## YOCl (P4/nmm)
ML-r²SCAN and r²SCAN+rVV10 results
ωLO,max: 612 1/cm

## HgWO3F2 (P21/m)
ML-r2SCAN results
ωLO,max: 1031 1/cm

## RbY2(N3)5 (P2/c)
ML-r2SCAN results
ωLO,max: 2381 1/cm

## monoclinic AgInSeO (Cc)
ML-r²SCAN+rVV10 and r²SCAN results
ωLO,max: 589 1/cm

## orthorhombic Sr₂GeTe₂S₂ (Ama2)
ML-r²SCAN and r²SCAN+rVV10 results
ωLO,max: 370 1/cm

## monoclinic Cs₃YBi₂Se₆ (C2/m)
ML-r2SCAN results
ωLO,max: 199 1/cm

## Zn2Ti3O8 (P63mc)
ML-r²SCAN+U and HSE06 results
ωLO,max: 775 1/cm

## monoclinic Ba₃Si₄P₆ (P2₁/m)
ML-r2SCAN results
ωLO,max: 525 1/cm

## monoclinic LiNp₂OsO₆ (P2₁/c)
ML-r²SCAN and HSE06 results
ωLO,max: 664 1/cm

## trigonal HgAuF₆ (P3m1)
ML-r2SCAN results
ωLO,max: 589 1/cm

## Sr2Ca2OSe2F2 (I4/mmm)
ML-r²SCAN and HSE06 results
ωLO,max: 518 1/cm

## cubic LiAlCr₄S₈ (F-43m)
ML-r²SCAN and PBEsol+U results
ωLO,max: 443 1/cm

## monoclinic AgCu₂F₆ (P2₁/c)
ML-r²SCAN and HSE06 results
ωLO,max: 546 1/cm

## monoclinic C₁₄H₁₂CuN₄O₄ (P2₁/c)
ML-r²SCAN+rVV10 and r²SCAN results
ωLO,max: 3448 1/cm

## tetragonal Cd₃BeS₄ (I-42m)
ML-r2SCAN results
ωLO,max: 518 1/cm

## cubic Ra₂V₂O₇ (Fd-3m)
ML-r²SCAN and HSE06 results
ωLO,max: 814 1/cm

## tetragonal samarium niobate (I4₁/a)
ML-r2SCAN results
ωLO,max: 838 1/cm

## monoclinic AgZnBSe₃ (Pc)
ML-r²SCAN+rVV10 and r²SCAN results
ωLO,max: 654 1/cm

## Sr3AlS4Cl (Pnma)
ML-r²SCAN and r²SCAN+rVV10 results
ωLO,max: 525 1/cm

## monoclinic ZrGe₂Cl₈ (C2/m)
ML-r²SCAN+rVV10 and r²SCAN results
ωLO,max: 356 1/cm

## monoclinic Ho₂CuB₄O₁₀ (P2₁/c)
ML-r²SCAN+U and HSE06 results
ωLO,max: 1270 1/cm

## BaCu(SeO3)2 (Pmn21)
ML-r²SCAN and HSE06 results
ωLO,max: 856 1/cm

## AgHgVO4 (Pnma)
ML-r²SCAN and HSE06 results
ωLO,max: 918 1/cm

## monoclinic silicon monoselenide (Cm)
ML-r²SCAN+rVV10 and r²SCAN results
ωLO,max: 527 1/cm